According to ML-HSE06 hybrid DFT, Hf3TeSe2 (#189) has a predicted VBM–CBM gap of 0.0 eV.
According to an ML model of the study of a defect (r2SCAN, against HSE06's band edges), a Mg_{Cu} center in Cu3PSe2S2 (#31) (remark: further charges may be stable) has a mid-gap defect formation energy in the most favourable chemical-potential limit of 1.2 eV.
At the ML-r2SCAN+rVV10 level, a dilute Pt impurity in Sb (#166) shows a solution energy relative to the elemental solute of 0.1 eV.
At the ML-HSE06 hybrid DFT level, C30Tl24OsN4O14 (#2) shows a predicted VBM–CBM gap of 1.1 eV.
According to ML-r2SCAN+U, NaNiIrF6 (#102) has an effective mass (holes) of 18 mₑ.
According to ML-r2SCAN+rVV10 with HSE06 band edges, NaF(110) with a Re(0001) overlayer has an electron injection barrier of 3.3 eV.
According to ML-r2SCAN meta-GGA, the (10-14) surface of ScTaB2 (R-3m) has a ΔE_NH3* (r2SCAN) of -1.4 eV.
According to ML-r2SCAN with HSE06 band edges, the ZrSb/3C-SiC(110) contact (remark: this method failed a lab check) has an electron injection barrier of 0.5 eV.
At the ML-r2SCAN+rVV10 level, Fm-3m MgSe(100) covered by Pm-3m ScRh3(100) (remark: this method failed a lab check) shows a work per unit area to separate the interface into two free surfaces of 1.9 J m-2.
According to ML-r2SCAN meta-GGA, Ta7MoN8 (Imm2) has an intrinsic resistivity at 300 K of 28 micro-ohm cm.
At the ML-r2SCAN meta-GGA level, Th2Mg11CN11 (#14) (T/K = 300) shows a lattice thermal conductivity κ_pure of isotopically pure material of 3.0 W m-1 K-1.
At the ML-r2SCAN+rVV10 with HSE06 band edges level, Zn(0001) on NaF(110) (rock salt structure) shows an electron injection barrier of 3.2 eV.
At the ML-r2SCAN meta-GGA level, Al2InGa9P12 (#15) shows an ε(0) of 11.
At the ML-r2SCAN meta-GGA level, the (100) surface of Cs2SiSb2 (Ibam) (from the bulk band edges) shows an E_vac − E_VBM of 2.3 eV.
At the ML-r2SCAN+rVV10 level, monolayer PbI2 on a Hf(0001) electrode shows an unrelaxed separation energy per unit area of 2.6 J m-2.
According to ML-r2SCAN+rVV10 with HSE06 band edges, Cd(0001) on Si2N2O(010) (sinoite structure) has an electron injection barrier of 4.1 eV.